cubic FeNi3(110) on cubic FeSi(100) was studied in ML-r2SCAN+rVV10 (remark: this method failed a lab check), where its separation work equals 4.64 J/m2.
Within ML-r2SCAN+rVV10, cubic Cu3TaS4(110) on β-Zr2N2S(0001) (remark: this method failed a lab check) is found to have a separation work of 0.77 J/m2.